# Properties predicted by machine learning

We ran ML-r²SCAN on V₂Co₂Ni₃Pd₄Pt₆ (I4̄2m) and found that its ω_p is 3.5 eV.
We ran ML-r²SCAN on Ba₆MgSi₁₂Ag₂Pd₉ (Cm) and found that its ω_p is 3.5 eV.
When La14Cd4In2Pd15 (F-43m) is calculated with ML-r²SCAN, the ω_p is 2.1 eV.
We ran ML-r²SCAN on Al3AgSbTe3Pt24 (I4/mmm) and found that its ω_p is 2.9 eV.
We ran ML-r²SCAN on Hf₄Mg₂₄Al₆Zn₃₅Ag₂ (R3m) and found that its ω_p is 3.4 eV.
We ran ML-r²SCAN on Th₂In₂PdRh (C2/m) and found that its ω_p is 2.9 eV.
When SrMgPt₂Ga₄ (Amm2) is calculated with ML-r²SCAN, the ω_p is 4.9 eV.
When Cu₃PtGa (Cmcm) is calculated with ML-r²SCAN, the ω_p is 6.3 eV.
When Li4Mg2GaAs (Cmm2) is calculated with ML-r²SCAN, the plasma energy ħω_p (r2SCAN) is 3.4 eV.
We ran ML-r²SCAN on LaCu₂Ga₆ (Immm) and found that its ω_p is 4.6 eV.
We ran ML-r2SCAN+rVV10 on Y₆MnTe₃S₂ (Cc) and found that its ω_p is 1.6 eV.
When MgTiPd₂Sn₂ (P3̄m1) is calculated with ML-r²SCAN, the ω_p is 3.6 eV.